compound  space group  method  energy distance to the next-lowest conduction band with the same spin orientation [eV]
NbMoAlO₆  P4₂nm  ML-r²SCAN+U  0.0
Ti₂MnLa₆Se₁₄  P1  ML-r²SCAN+rVV10  0.0
ScCe₃Na₄S₈  R3̄m  ML-r2SCAN meta-GGA  0.0
GaCuF₆  P1̄  ML-r2SCAN meta-GGA  0.1
GdRbFr₂Cl₆  Fm3̄m  ML-r²SCAN+rVV10  0.0
cobalt(II) hexafluoroantimonate  P1̄  ML-r²SCAN+U  0.5
MnPbF₄  C2/c  ML-r²SCAN+U  0.6
MnKOCl₆  Cm  ML-r²SCAN+U+rVV10  0.2
PuNiF₆  R3̄  ML-r²SCAN+U  0.1
V₂ZnMg₂O₈  Cmce  ML-r²SCAN+U  0.0
BiSn₄Fe₇I₂₈Br₄  P312  ML-r²SCAN+U+rVV10  0.0
PuNaCl₄  P4/mmm  ML-r²SCAN+U+rVV10  0.1
ScCoRbSe₃  Cmcm  ML-r²SCAN+rVV10  0.1
C₂₂H₁₈NiN₁₀O₁₄S₄  P1̄  ML-r²SCAN+rVV10  0.1
MgCoFe2Ba3(PO4)6  P1  ML-r²SCAN+U  0.1
Mo₂GaCsO₈  P3̄  ML-r²SCAN+U  0.0